Neural-network predictions for known or invented materials

ML-HSE06 run on CaGa₂AlON₃ (P6₃mc) finished: estimated minimum direct energy gap = 3.53 eV
ML-r2SCAN+rVV10 run on YAgTeSe (Cmm2) finished: estimated minimum direct energy gap = 1.20 eV
ML-HSE06 run on MgFeMo(PO₄)₂F₂ (P1̄) finished: estimated minimum direct energy gap = 1.95 eV
ML-HSE06 run on BaSb2N4 (Cc) finished: estimated minimum direct energy gap = 2.70 eV
ML-HSE06 run on C₁₁Li₁₂N₂O₃S (P1̄) finished: estimated minimum direct energy gap = 2.64 eV
ML-r2SCAN+U run on Lu2Ge2O7 (Fd-3m) finished: estimated minimum direct energy gap = 4.30 eV
ML-HSE06 run on La₃YO₆ (lanthanum yttrium oxide) (P1̄) finished: estimated minimum direct energy gap = 5.28 eV
ML-r2SCAN run on Ag₂GaBO₄ (P1) finished: estimated minimum direct energy gap = 1.18 eV
ML-r2SCAN+U+rVV10 run on Rb2NaCrBr6 (P21/c) finished: estimated minimum direct energy gap = 2.21 eV
ML-r2SCAN+rVV10 run on CaUBr6 (C2/c) finished: estimated minimum direct energy gap = 1.12 eV
ML-HSE06 run on KLuBr₄ (potassium lutetium bromide) (P2/c) finished: estimated minimum direct energy gap = 5.54 eV
ML-HSE06 run on K2Si2S5 (C2/c) finished: estimated minimum direct energy gap = 4.34 eV
ML-HSE06 run on Li₆CeO₅ (lithium cerium oxide) (Cmcm) finished: estimated minimum direct energy gap = 4.35 eV
ML-r2SCAN+rVV10 run on CsKBe2As2 (P4mm) finished: estimated minimum direct energy gap = 1.39 eV
ML-r2SCAN+rVV10 run on CsNa₂In₃Cl₆ (cesium sodium indium chloride) (C2/m) finished: estimated minimum direct energy gap = 3.00 eV
ML-PBEsol run on SnGeO₃ (P3̄1m) finished: estimated minimum direct energy gap = 2.16 eV